Machine-learned estimates follow: all values approximate what the named method would give, and none is a calculation or measurement. Some random noise has been added.

If ML-predicted r2SCAN meta-GGA is used for iridium(111) on zirconia(-111) (baddeleyite structure) with a sheet density of 4.5e14 C atoms per cm² where the two meet (remark: not checked against measurements), the resulting relaxed separation work is 0.6 J m-2.
Using ML-predicted HSE06 hybrid DFT, we find that the pairing energy (isolated defects minus complex) for neutral defects for S at the Si position paired with Be at the Si position in zinc-blende Si₀.₅Ge₀.₅ (modeled as an ordered alloy) is about 1.9 eV.
According to ML-predicted HSE06 hybrid DFT, the complex binding energy (neutral defects, energy cost of separating the pair) for the (Ag_Ge–Fᵢ) defect complex in Ge equals about 0.84 eV.
Based on ML-predicted r2SCAN+rVV10, the relaxed interfacial work of separation for the gold(111)-on-cobalt monosilicide (110) (FeSi type) interface carrying 2/3 ML of S (remark: this method has passed no lab check, and failed one on pairs that react) is estimated at about 0.65 J m-2.
Q: What is the ML-predicted r2SCAN+rVV10 relaxed adhesion energy (work per area to split the interface, minimized over which surface keeps the impurity) for the cadmium(0001)/B-terminated dimolybdenum boride (001) (CuAl2 type) boundary decorated with an amount of S equivalent to 1/3 ML (remark: this method has passed no lab check, and failed one on pairs that react)? A: 0.70 J m-2.
Estimated binding energy E<sub>b</sub> (> 0 is attractive) for neutral defects for Cu at the Ga position next to N at the As position (Cu<sub>Ga</sub>–N<sub>As</sub>) in zinc blende gallium arsenide (ML-predicted HSE06 hybrid DFT): 0.4 eV.
Question: For interstitial Mn next to interstitial Sc in monoclinic HfO2 (P21/c), what is the binding energy E_b for neutral defects (positive = bound) in ML-predicted HSE06 hybrid DFT? Answer: about -0.1 eV.
With ML-predicted HSE06 hybrid DFT, the pair binding energy for neutral pair from neutral constituents (> 0 is attractive) for the Ag–Be complex (Ag_{i}–Be_{Zn}) in zinc blende SZn is about 1.0 eV.
Checked the ML-predicted HSE06 hybrid DFT Eb for neutral pair from neutral constituents (positive = bound) for a Bi–Ni defect pair (Bi_O–Niᵢ) in rutile GeO₂ (P4₂/mnm, #136) and got 2.0 eV.
Next is the interface between molybdenum(110) and aluminum phosphate (10-12) (berlinite type) containing 0.94 ML of B (remark: this method failed a lab check: a work of adhesion's change between two substrates), where ML-predicted r2SCAN+rVV10 puts the relaxed work of separation (impurity left on the energetically preferred surface) at about 0.8 J m-2.
ML-predicted r2SCAN meta-GGA puts the interfacial work of separation for a film of niobium(110) on niobium monoxide (110) (niobium monoxide type) with 3.0 atoms/nm² of Si at the interface (remark: not checked against measurements) at 3.20 J m-2.
In the case of the aluminum-hafnium pair (Al$_{\mathrm{i}}$–Hf$_{\mathrm{Ge}}$) in zinc blende Si$_{0.5}$Ge$_{0.5}$ (alloy with ordered site occupancy), the association energy (positive = bound) for neutral defects from ML-predicted HSE06 hybrid DFT is 3.0 eV.
For Ga on a host lattice site at the junction of sodium and silicon(110) (remark: an idealized interface), the ML-predicted r2SCAN meta-GGA interface segregation energy (referenced to the dopant inside the semiconductor, negative if the best interface site attracts it) is about -0.5 eV.
Result for As on O's site next to Sb on Mg's site in MgO (Fm-3m), ML-predicted HSE06 hybrid DFT level, pair binding energy for neutral defects (energy cost of separating the pair): 4.6 eV.
If you need the incremental binding energy (separate cluster and interstitial minus the combined complex, all neutral) for a single Ti interstitial held at a vacancy whose nearest neighbours include three Bi in diamond-cubic Ge (Fd-3m), ML-predicted HSE06 hybrid DFT gives 1.3 eV.
Within the ML-predicted r2SCAN+rVV10 approximation, the relaxed separation work for the niobium(110)/YLF(101) (scheelite type) boundary decorated with 9.9 Mg atoms per square nanometre (remark: this method failed a lab check: a work of adhesion's change between two substrates) takes the value 0.7 J m-2.
For a vacancy decorated with three Ga on adjacent substitutional sites in Si-I after capturing the Zr_i defect, ML-predicted HSE06 hybrid DFT gives the trap binding energy (last interstitial only, all species neutral, positive if trapped) as 1.9 eV.
